Estimated by a model fitted to DFT

Calculations on Ga_{Al}-Sc_{Al} in corundum (alumina) with ML-HSE06 yield an E_b (> 0 is attractive) for neutral pair from neutral constituents of 0.04 eV.
Calculations on F_{O}-Te_{O} in alpha-tin monoxide with surrogate HSE06 yield an E_b (> 0 is attractive) for (F_{O}–Te_{O})⁺ formed from F_{O}⁺ + Te_{O}⁰ of 0.2 eV.
With ML-HSE06, we obtain for K_{Ga}-O_{i} in beta-gallium oxide (C2/m) an E_b (> 0 is attractive) for (K_{Ga}–O_{i})⁴⁻ formed from K_{Ga}²⁻ + O_{i}²⁻ of -0.39 eV.
With ML-estimated HSE06, we obtain for Ca on B's site next to a vacancy of N in h-BN (P63/mmc) an E_b (> 0 is attractive) for neutral pair from neutral constituents of 6.18 eV.
Calculations on Si on In's site next to interstitial C in zinc-blende InP (F-43m) with ML-HSE06 yield an E_b (> 0 is attractive) for (Si_{In}–C_{i})⁺ formed from Si_{In}⁺ + C_{i}⁰ of 0.76 eV.
Calculations on Mo_{Hf}-Fe_{i} in monoclinic hafnium oxide with ML-estimated HSE06 yield an E_b (> 0 is attractive) for (Mo_{Hf}–Fe_{i})²⁺ formed from Mo_{Hf}⁺ + Fe_{i}⁺ of 0.08 eV.
With ML-estimated HSE06, we obtain for O_{P}-Ni_{i} in cubic gallium phosphide an E_b (> 0 is attractive) for Fermi energy at the valence band edge of -0.07 eV.
With ML-estimated HSE06, we obtain for Al_{C}-P_{Si} in 3C-silicon carbide (F-43m) an E_b (> 0 is attractive) for (Al_{C}–P_{Si})⁰ formed from Al_{C}⁻ + P_{Si}⁺ of 1.36 eV.
With ML-estimated HSE06, we obtain for Lu on Zr's site next to Sn on Zr's site in monoclinic ZrO2 (P21/c) an E_b (> 0 is attractive) for (Lu_{Zr}–Sn_{Zr})⁻ formed from Lu_{Zr}⁻ + Sn_{Zr}⁰ of 0.09 eV.
Calculations on B_{Ga}-B_{Ga} in alpha-gallium nitride with surrogate HSE06 yield an E_b (> 0 is attractive) for Fermi energy at the valence band edge of 0.47 eV.
Calculations on Al_{Si}-Be_{Si} in quartz (silica) (P3221) with ML-predicted HSE06 yield an E_b (> 0 is attractive) for (Al_{Si}–Be_{Si})⁰ formed from Al_{Si}⁰ + Be_{Si}⁰ of 1.42 eV.
Calculations on S on O's site next to Si on O's site in rutile SnO2 (P42/mnm) with ML-predicted HSE06 yield an E_b (> 0 is attractive) for neutral pair from neutral constituents of 1.06 eV.
With surrogate HSE06, we obtain for Cr_{i}-F_{i} in bixbyite scandium oxide an E_b (> 0 is attractive) for Fermi energy at mid-gap of 0.89 eV.
Calculations on Co_{i}-Fe_{i} in tetragonal germanium dioxide with ML-estimated HSE06 yield an E_b (> 0 is attractive) for Fermi energy at the conduction band edge of 0.57 eV.
With estimated HSE06, we obtain for La on Si's site next to Zn on Si's site in diamond cubic Si (Fd-3m) an E_b (> 0 is attractive) for (La_{Si}–Zn_{Si})⁻ formed from La_{Si}⁰ + Zn_{Si}⁻ of 1.85 eV.